# Output of a DFT surrogate for real and hypothetical materials (not simulated directly)

We ran ML-r²SCAN+rVV10 on Li₄Te₄Zr (space group #121) and found that its elastic stiffness constant C11 is 32 GPa.
We ran ML-r²SCAN on AuCoNi₆ (space group #166) and found that its atomic volume is 11.4 A^3/atom.
We ran ML-r²SCAN+U and HSE06 on Rb3TlF6 (space group C2/m) and found that its lattice contribution to the static dielectric constant is 4.8.
We ran ML-r²SCAN on Al₄NiPtY₂ (space group #38) and found that its interband imaginary permittivity ε″ at 0.75 eV is 25.2.
We ran ML-r²SCAN+rVV10 on a film of NaBr (100) on Al₄C₃ (0001) and found that its interfacial dipole shift is -0.29 eV.
When CaNi₅Si₂ (space group #139) is calculated with ML-r²SCAN, the elastic stiffness constant C12 is 85 GPa.
When Ca4NbAg3F24 (space group P-1) is calculated with ML-r²SCAN+U, the shear sound velocity is 2.19 km s⁻¹.
We ran ML-r²SCAN+rVV10 on Bi8As8S21O3 (space group P-1) and found that its cohesive energy Ec is 3.37 eV atom⁻¹.